Estimated by a model fitted to DFT

MgO (Fm-3m), Fe atom at an interstitial site in charge state +3, rock-salt by estimated r2SCAN => migration barrier 0.81 eV
orthorhombic Si2N2O, Y_int carrying total charge +3 by ML-predicted r2SCAN => rate-limiting migration barrier 1.22 eV
C (Fd-3m), vacancy-mediated Al diffusion, diamond-cubic, on C's site, paired with a vacancy of C, charge 0 by surrogate r2SCAN => activation energy for migration 8.61 eV
InGaZnO4 (P2/m), Pt in interstitial configuration with charge +4, ordered crystalline by surrogate r2SCAN => long-range migration barrier 1.91 eV